Crystal, Functional, Remark, Elastic modulus (E) [GPa]
amorphous Si81Ta19 oxynitride with 32% N, ML-r2SCAN+rVV10, a learned potential made the glass, 114
amorphous Zr46H41N13 at 1.968 g/cm³, ML-r2SCAN+rVV10, a learned potential made the glass, 116
"glassy Si0.58N0.42:H (19 at.% H, mass density 2.251 g cm⁻³)", ML-r2SCAN+rVV10, a learned potential made the glass, 116
"glassy silver-silicon-antimony (59 at.% Ag, 22 at.% Si and 19 at.% Sb)", ML-r2SCAN+rVV10, a learned potential made the glass, 51.8